Within ML-r²SCAN, Y2Te2O7 in P2/c is found to have a shear modulus of 40.0 GPa.
Within an ML model of the study of adsorption in HSE06 (starting from r2SCAN+rVV10's structures), monoclinic AgSi₂As₃(0 1 0) surface in #9 is found to have an adsorption energy of H by HSE06 of -0.32 eV.
In0.5625Al0.4375As0.875P0.125/In0.8125Ga0.1875P on AlP(001) was studied in ML-HSE06 with spin–orbit coupling (remark: this method failed a lab check), where its hole barrier from the first layer into the second equals 0.28 eV.
Within ML-r²SCAN, a dilute Ga solute in Ta in Im-3m is found to have a heat of solution from its element of -0.40 eV.